Surrogate-model predictions

[surrogate r²SCAN+rVV10] CuPd(110) in contact with Si2N2O(010) (remark: this method failed its lab check): interface separation energy = 2.04 J/m²
[surrogate r²SCAN+rVV10] ZnSe(110)/BeS(110) interface: work of separation per unit area = 0.18 J/m²
[surrogate r²SCAN+rVV10] I4/mmm TiAl3(112) on P63/mmc AuSn(0001): work of separation per unit area = 2.57 J/m²
[surrogate r²SCAN+rVV10] Ta4AlC3(0001)/BeO(0001)A interface (remark: this method failed a lab check: work of separation): work of separation per unit area = 2.88 J/m²
[surrogate r²SCAN+rVV10] PdAs2(100)/YZn(110) interface: work of separation per unit area = 2.57 J/m²
[surrogate r²SCAN+rVV10] Sc(0001) in contact with ReB2(11−20) (remark: this method has passed no lab check, and failed one on pairs that react): interface separation energy = 4.7 J/m²
[surrogate r²SCAN+rVV10] AlTi4N3(0001)/CuS(0001) interface: work of separation per unit area = 5.26 J/m²
[surrogate r²SCAN+rVV10] Lu(0001)/BaZnO2(10-10) interface (remark: this method failed a lab check: work of separation): work of separation per unit area = 3.51 J/m²
[surrogate r²SCAN+rVV10] Cr(100)/Sr2Nb2O7(010) interface (remark: this method failed a lab check: work of separation): work of separation per unit area = 1.49 J/m²
[surrogate r²SCAN+rVV10] As(0001)/V3Ge(111) interface: work of separation per unit area = 3.16 J/m²
[surrogate r²SCAN+rVV10] HfMo2(110)/PbTe(110) interface (remark: this method failed a lab check: work of separation): work of separation per unit area = 2.13 J/m²
[surrogate r²SCAN+rVV10] Li2Te(111)/CaGa2As2(10-14) interface: work of separation per unit area = 0.6 J/m²
[surrogate r²SCAN+rVV10] Pd(110)/NiSb(10-10) interface: work of separation per unit area = 2.98 J/m²
[surrogate r²SCAN+rVV10] SiS2(010)/Mg3NF3(100) interface: work of separation per unit area = 0.27 J/m²
[surrogate r²SCAN+rVV10] LuNbO4(110)/polar orthorhombic ZrO2(210) interface: work of separation per unit area = 1.95 J/m²
[surrogate r²SCAN+rVV10] Bi(0001)/CuAl(001) interface: work of separation per unit area = 1.02 J/m²